Properties predicted by machine learning for known or invented materials (not calculations):

Calculations on monoclinic TaLaBa2O6 (space group P21/c, no. 14) with ML-DFT (r2SCAN) yield a static relative permittivity of 38.9. With ML-DFT (r2SCAN), we obtain for the tetragonal AlZn2CuSe4(001) surface (space group I-42m, no. 121) (from the bulk band edges) a valence band maximum below the vacuum level of 5.09 eV. With ML-DFT (r2SCAN), we obtain for the (110) surface of SrAc2O4 (space group I-42d) a valence band maximum below the vacuum level of 4.29 eV. Calculations on orthorhombic BSb2AsO6 (space group Imm2, no. 44) (temperature: 300) with ML-DFT (r2SCAN) yield a mean κ_lat at 300 K with no phonon–isotope scattering (r2SCAN phonon BTE) of 1.69 W/mK. Calculations on monoclinic AlAuSi2 (space group Pm, no. 6) with ML-DFT (r2SCAN) yield a formation energy per atom of -0.05 eV/atom. Calculations on hexagonal PoSb8TeO24 (space group P63/m, no. 176) with ML-r²SCAN+U yield an electron effective mass of 0.50 m₀. Calculations on Co4ZnGa3 (space group Im-3m) with ML-DFT (r2SCAN) yield a rigidity modulus of 98 GPa. Calculations on Si/Si0.625Ge0.25Sn0.125 on Si0.75Ge0.25(001) with ML-HSE06 with spin–orbit coupling (remark: this method failed a lab check) yield a ΔEc (Si0.625Ge0.25Sn0.125 relative to Si) of 0.21 eV. Calculations on I41/a SrMoO4(001) on Fm-3m LiBr(100) with ML-r²SCAN+rVV10 (remark: this method failed a lab check) yield an ideal work of separation of 0.65 J m⁻². With ML-r²SCAN+U, we obtain for Sr3CaFe2O6F2 (space group P-3m1) (remark: without LO-TO splitting) a highest phonon wavenumber at q = 0 (without LO–TO splitting) of 738 cm⁻¹. With ML-r²SCAN, quasi-harmonic to first order, we obtain for monoclinic Mn3Zn2O8 (space group C2/m, no. 12) an αV/3 at 300 K (r2SCAN) of 6.6 ppm/°C. With an ML model of a learned potential, we obtain for amorphous gallium-germanium-tellurium-sulfur (5 at.% Ga, 44 at.% Ge, 16 at.% Te and 35 at.% S) a density (d) of 4.21 g/cm³. With ML-r²SCAN with HSE06 band edges, we obtain for H_i in monoclinic niobium(V) oxide (space group C2/m, no. 12) (under the most favorable growth conditions for the defect) (remark: further charges may be stable) a defect formation energy at mid-gap of -0.44 eV. Calculations on hexagonal Sn3Zr5H (space group P63/mcm, no. 193) with ML-DFT (r2SCAN) yield a rigidity modulus of 75 GPa. With ML-DFT (r2SCAN), we obtain for tetragonal MgCa4Sr3 (space group P4/mmm, no. 123) a predicted VBM–CBM gap of 0.00 eV. Calculations on amorphous germanium-antimony-tellurium-sulfur (11 at.% Ge, 12 at.% Sb, 68 at.% Te and 9 at.% S) with ML-r²SCAN+rVV10 (remark: a learned potential made the glass) yield an energy of formation of 0.03 eV/atom. Calculations on monoclinic AuBi2Se2 (space group P21/m, no. 11) with ML-r²SCAN+rVV10 yield a Drude plasma energy ħΩ_p of 2.74 eV. Calculations on V_Ca^{×} in tetragonal CdCa4O5 (space group I4, no. 79) (at the Ca-rich extreme) with ML-DFT (r2SCAN) yield a defect formation energy of 8.82 eV. With ML-r²SCAN+rVV10 with HSE06 band edges, we obtain for cubic gold(111)/orthorhombic gold(III) oxide (010), coincidence cell 2 (remark: this method failed a lab check) an n-SBH of 1.42 eV. With ML-r²SCAN+rVV10 with HSE06 band edges, we obtain for Cmcm ZrSi2(001) on Fd-3m Lu2Sn2O7(110) (remark: this method failed a lab check) an n-SBH of 0.82 eV. Calculations on Y2Sn9Zn (space group P4/mmm) with ML-DFT (r2SCAN) yield a predicted VBM–CBM gap of 0.00 eV. With ML-DFT (r2SCAN), we obtain for the (10-110) surface of MnZr4S8 (space group R-3m) a surface energy γ of 0.49 J m⁻². With ML-DFT (r2SCAN), we obtain for orthorhombic ZrInCuS3 (space group Cmcm, no. 63) (temperature: 300) a mean κ_lat at 300 K with no phonon–isotope scattering (r2SCAN phonon BTE) of 1.23 W/mK. Calculations on a-Ta19.1Si7.6Sr5.1O68.2 with ML-r²SCAN+rVV10 (remark: a learned potential made the glass) yield a mass per unit volume of 6.05 g/cm³. With ML-DFT (r2SCAN), we obtain for a WIr3 contact to InGaP2(001) a γ_int of 1.02 J m⁻². With ML-DFT (r2SCAN), we obtain for a-Si19.1Al17.8B4.6O32.2N26.3 (remark: a learned potential made the glass) a zero-frequency dielectric constant of 7.6. With ML-HSE06 with spin–orbit coupling, we obtain for In0.0625Al0.4375Ga0.5N/In0.125Al0.75Ga0.125N on Al0.1875Ga0.8125N(10−10) (remark: this method failed a lab check) a ΔEc (In0.125Al0.75Ga0.125N relative to In0.0625Al0.4375Ga0.5N) of 0.12 eV. Calculations on Mg migration by the vacancy mechanism in Mg4TeS3 (space group P-43m) (charge: 2, path: the easiest) with ML-r²SCAN on a learned potential's paths yield an Em of 0.69 eV. With ML-DFT (r2SCAN), we obtain for the tetragonal RhLaBN(103) surface (space group P4/nmm, no. 129) an E_vac − EF of 3.01 eV. With ML-r²SCAN with HSE06 band edges, we obtain for H_i in rhombohedral AgY4Na3Se2S6 (space group R-3m, no. 166) (under the most favorable growth conditions for the defect) (remark: further charges may be stable) a defect formation energy at mid-gap of 1.76 eV. Calculations on the orthorhombic CdAuMgLa2(110) surface (space group Cmmm, no. 65) with ML-DFT (r2SCAN) yield an E_vac − EF of 2.99 eV. With ML-DFT (r2SCAN), we obtain for orthorhombic Al2Au3Sr (space group Pmna, no. 53) a rigidity modulus of 34.1 GPa.